Estimates for ideal, clean interfaces

Within estimated r2SCAN+rVV10, a film of cubic ZrRu (110) on tetragonal CuGaS₂ (110) (remark: this method failed a lab check: work of separation) is found to have an interface separation energy of 2.4 J m-2.
Within estimated r2SCAN+rVV10, a film of orthorhombic ZrSi (010) on fcc Ag (110) is found to have an interface separation energy of 2 J m-2.
a film of cubic SrS (100) on orthorhombic FeSe₂ (101) was studied in estimated r2SCAN+rVV10, where its interface separation energy equals 0.6 J m-2.
a film of tetragonal Pd₄S (001) on cubic KHgF₃ (100) was studied in estimated r2SCAN+rVV10 (remark: this method failed a lab check: work of separation), where its interface separation energy equals 1.9 J m-2.
P63/mcm Zr5Ge3(10-10) on Cmce CoGe2(111) was studied in estimated r2SCAN+rVV10, where its interface separation energy equals 3.2 J m-2.
Within estimated r2SCAN+rVV10, Al(111) on Sr2TiO4(001) (K2NiF4 structure) (remark: this method failed a lab check: a work of adhesion's change between two substrates) is found to have a work of interfacial separation per unit area of 1.1 J m-2.
a film of cubic ZrRu (100) on tetragonal Ti₅Si₄ (001) was studied in estimated r2SCAN+rVV10, where its interface separation energy equals 4.7 J m-2.
Within estimated r2SCAN+rVV10, a film of tetragonal W₂B (001) on α-Pt₂Si (100) is found to have an interface separation energy of 4.7 J m-2.
Within estimated r2SCAN+rVV10, Fm-3m La(111) on Cmc21 MoP2(010) is found to have an interface separation energy of 2.9 J m-2.
Within estimated r2SCAN+rVV10, a film of orthorhombic PtSi (011) on L12 ThRh₃ (111) is found to have an interface separation energy of 4 J m-2.
Within estimated r2SCAN+rVV10, a film of cubic SrS (100) on orthorhombic PdP₂O₆ (010) is found to have an interface separation energy of 0.7 J m-2.
Pm-3n V3Ge(110) on Pnma CaSnO3(001) was studied in estimated r2SCAN+rVV10 (remark: this method failed a lab check: work of separation), where its interface separation energy equals 4 J m-2.